Approximate values from a learned model (not simulated directly):

According to ML-r²SCAN+D4, monoclinic Y2Sc3In3S12 (C2/c) has a modulus of elasticity in shear of 25 GPa.

According to ML-DD-RSH-CAM, the Zn_Te defect in orthorhombic ordered Mg0.5Zn0.5Te (Fmmm) (remark: further charges may be stable) has an acceptor ionization energy (0/−1) of 2.2 eV.

According to ML-r2SCAN, U3In3Sn4 (I-43d) has a Drude plasma frequency of 1.8 eV.

At the ML-r2SCAN level, trigonal BaTa2O6 (P-31m) shows a static relative permittivity of 16.

According to ML-r²SCAN+rVV10, glassy Zr0.32La0.26Ti0.22Sn0.2O1.87 (remark: a learned potential made the glass) has a modulus of elasticity in tension of 112 GPa.

According to ML-HSE06, the Li_i defect in cubic CdS (F-43m) (remark: further charges may be stable) has a (+1/0) thermodynamic transition level above the valence band edge of 2.1 eV.

At the ML-r²SCAN with HSE06 band edges level, Se on P's site in GaP (P63mc) (in the growth that favours it most) (remark: further charges may be stable) shows an energy of defect formation with the Fermi level at the gap centre of 0.5 eV.

According to ML-HSE06, glassy Si0.53Y0.47O1.765 (remark: a learned potential made the glass) has a predicted band gap including tail states of 5.7 eV.

At the ML model of the study of adsorption in HSE06 (starting from r²SCAN's structures) level, tetragonal Sc2Nb4Zn9Ga6Ni27(1 1 3) (P4/mmm) shows an adsorption energy E_ads of H at the HSE06 level of -1.0 eV.

At the ML-r2SCAN level, orthorhombic TiNbO3N (Imm2) (remark: without LO-TO splitting) shows a top zone-centre optical mode of 849 cm⁻¹.

At the ML-r2SCAN level, glassy Zr0.75Y0.2La0.05O1.875 (remark: a learned potential made the glass) shows a static relative permittivity of 23.

At the ML-r2SCAN level, rhombohedral KSr2As (R-3m) shows a B0 of 10 GPa.

According to ML-r2SCAN, hexagonal Nb2GeN(0001) (P63/mmc) has a specific surface energy of 1.9 J/m^2.

At the ML-r²SCAN with HSE06 band edges level, α-Ga2O3(0001) contacted by Ru2Si (remark: this method failed a lab check) shows an Ec − EF at the interface of 0.9 eV.

According to ML-r2SCAN, rhombohedral Ca4SnO6 (R-3c) (at 300 K) has a phonon thermal conductivity of the isotopically pure crystal of 2.8 W/m-K.

At the ML-HSE06 level, the Ag_O defect in tetragonal LaZnAsO (P4/nmm) (remark: further charges may be stable) shows a (+1/0) thermodynamic transition level above the valence band edge of 1.0 eV.